Compound; Symmetry; Case; Functional; Ionization potential [eV]
Ga2TeSe2(01-12) slab; R-3m, rhombohedral; -; ML-r2SCAN meta-GGA; 5.54
CsBe2GaHgTe5; P21; (100) surface; ML-r2SCAN+rVV10; 4.26
BaCl2·H2O; Pnma; (110) surface; ML-r2SCAN+U; 7.06
yttrium indium nitride YInN2; R-3m, rhombohedral; (11-26) slab; ML-r2SCAN meta-GGA; 3.96
strontium zinc iridium oxide Sr2ZnIrO6; P2_1/c, monoclinic; (012) slab; ML-r2SCAN+rVV10; 5.43
Ba5Sn2Te9; C2; (101) surface; ML-r2SCAN meta-GGA; 4.80
calcium aluminum nitride Ca3Al3N5; C2/c, monoclinic; (100) slab; ML-r2SCAN meta-GGA; 2.89
ordered BeSb0.75As0.25(001) slab; P2_1, monoclinic; -; ML-r2SCAN+rVV10; 4.84
cadmium scandium plutonium oxide CdScPuO6; P-31c, trigonal; (0001) slab; ML-r2SCAN meta-GGA; 7.43
Li3TeF; Pm-3m; (110) surface; ML-r2SCAN meta-GGA; 4.14
Bi3Cu4InMn8O32(-211) slab; P-1, triclinic; -; ML-r2SCAN meta-GGA; 6.59
K4Mn2CrGePd2O12(001) slab; P-1, triclinic; -; ML-r2SCAN+U; 2.54